# Estimates from a network trained on simulations for possibly hypothetical materials (not first-principles results)

| crystal | method | remark | Schottky barrier to the valence band [eV] |
|---|---|---|---|
| Bi2Ir2O7(100) on AlN(11-20), lattice match 4 | ML-r2SCAN+rVV10 with HSE06 band edges | this method failed a lab check | 2.12 |
| R-3m Sb(0001) on P-4m2 InGaSb2(001) [zincblende (100)] | ML-r2SCAN+rVV10 with HSE06 band edges | this method failed a lab check | -0.09 |
| TiTc(110) on Li3P(10-10) | ML-r2SCAN+rVV10 with HSE06 band edges | this method failed a lab check | 1.58 |
| Yb(110) on LaLuO3(100) | ML-r2SCAN+rVV10 with HSE06 band edges | this method failed a lab check | 4.60 |
| V3Ge(100) on Ar(100) | ML-r2SCAN+rVV10 with HSE06 band edges | this method failed a lab check | 7.40 |
| HfN(100) on Zr2N2S(0001) | ML-r2SCAN+rVV10 with HSE06 band edges | this method failed a lab check | 1.53 |
| Ti3AlC(100) on SiSe2(100) | ML-r2SCAN+rVV10 with HSE06 band edges | this method failed a lab check | 1.72 |
| Fe3Al(110) on monoclinic Ga2O3(100) | ML-r2SCAN+rVV10 with HSE06 band edges | this method failed a lab check | 3.98 |
| Ta(100) on NaBiO3(0001) | ML-r2SCAN+rVV10 with HSE06 band edges | this method failed a lab check | 3.21 |
| P63/mmc Ru(10-10) on I-43d Lu4C3(100) | ML-r2SCAN+rVV10 with HSE06 band edges | this method failed a lab check | 0.20 |
| Fm-3m Au(100) on P42/mmc PtS(101) | ML-r2SCAN+rVV10 with HSE06 band edges | this method failed a lab check | 0.77 |
| Ni2Si(001) on KO(111) | ML-r2SCAN+rVV10 with HSE06 band edges | this method failed a lab check | 0.99 |
| CrSb(0001) on AlN(11-20) | ML-r2SCAN+rVV10 with HSE06 band edges | this method failed a lab check | 3.22 |
| Ni(111) on RbN3(001) | ML-r2SCAN+rVV10 with HSE06 band edges | this method failed a lab check | 2.61 |
| VB2(10-11) on monoclinic ZrO2(110) | ML-r2SCAN+rVV10 with HSE06 band edges | this method failed a lab check | 3.54 |
| Im-3m Nb(110) on P63/mmc Na3As(0001) | ML-r2SCAN+rVV10 with HSE06 band edges | this method failed a lab check | 1.11 |
| ZrGe(110) on NaMgAs(001), lattice match 2 | ML-r2SCAN+rVV10 with HSE06 band edges | this method failed a lab check | 1.12 |
| Co2Si(100) on CaPdF6(01-12) | ML-r2SCAN+rVV10 with HSE06 band edges | this method failed a lab check | 3.50 |
| Ag(100) on CaZrO3(010), lattice match 2 | ML-r2SCAN+rVV10 with HSE06 band edges | this method failed a lab check | 3.53 |
| TiSi2(010) (Fddd) on InN(10-10) | ML-r2SCAN+rVV10 with HSE06 band edges | this method failed a lab check | 1.49 |
| Co2B(110) on SrTiO3(110) | ML-r2SCAN+rVV10 with HSE06 band edges | this method failed a lab check | 3.08 |
| Pbcn FeAl3Si2(001) on Pm-3m BaSnO3(100) | ML-r2SCAN+rVV10 with HSE06 band edges | this method failed a lab check | 3.37 |
| ThNi2(10-10) on AgYTe2(100) | ML-r2SCAN+rVV10 with HSE06 band edges | this method failed a lab check | 0.59 |
| I41md TaAs(001) on F-43m BeSe(110) | ML-r2SCAN+rVV10 with HSE06 band edges | this method failed a lab check | 1.87 |